## orthorhombic Pd₃Cu₃In₂ [Pmmm]
ML-r2SCAN meta-GGA results
single-crystal elastic constant C33: 190 GPa

## LaAuIn5 [P4/mmm]
ML-r2SCAN meta-GGA results
single-crystal elastic constant C33: 91 GPa

## SnNb4S8 [F-43m]
ML-r²SCAN+U and PBEsol+U results
single-crystal elastic constant C33: 112 GPa

## orthorhombic Ti₂AgAsPd₈Ru₃ [Cmce]
ML-r2SCAN meta-GGA results
single-crystal elastic constant C33: 270 GPa

## tetragonal Zn₄Ga₄Al [I4/mmm]
ML-r2SCAN meta-GGA results
single-crystal elastic constant C33: 95 GPa

## orthorhombic SrCo₆Ge₆ [Immm]
ML-r2SCAN meta-GGA results
single-crystal elastic constant C33: 291 GPa

## Zr2Ni2Rh4B [I4/mmm]
ML-r2SCAN meta-GGA results
single-crystal elastic constant C33: 340 GPa

## hexagonal Ti₃Mg₃PdAu₂ [P6̄2m]
ML-r2SCAN meta-GGA results
single-crystal elastic constant C33: 134 GPa

## orthorhombic BaNa₂HfSe₄ [I222]
ML-r²SCAN+rVV10 results
single-crystal elastic constant C33: 45 GPa

## rhombohedral Sr₂Mg₇ [R3̄m]
ML-r2SCAN meta-GGA results
single-crystal elastic constant C33: 61 GPa

## monoclinic Mg₈Pd₂Ni [C2/m]
ML-r2SCAN meta-GGA results
single-crystal elastic constant C33: 93 GPa

## ZrMn3Si2B12 [Cmcm]
ML-r2SCAN meta-GGA results
single-crystal elastic constant C33: 486 GPa

## ScPt2Si3 [I4/mmm]
ML-r2SCAN meta-GGA results
single-crystal elastic constant C33: 271 GPa

## rhombohedral Pt₂AuTl₄ [R3̄m]
ML-r2SCAN meta-GGA results
single-crystal elastic constant C33: 103 GPa

## tetragonal MgIrPdSn₂ [I4̄m2]
ML-r2SCAN meta-GGA results
single-crystal elastic constant C33: 165 GPa

## triclinic YFe₉In₂ [P1̄]
ML-r2SCAN meta-GGA results
single-crystal elastic constant C33: 195 GPa